Estimates, from a fitted model

Table. ML-estimated lattice part of the thermal conductivity [W m⁻¹ K⁻¹].
Cu2P2Pt: 2.32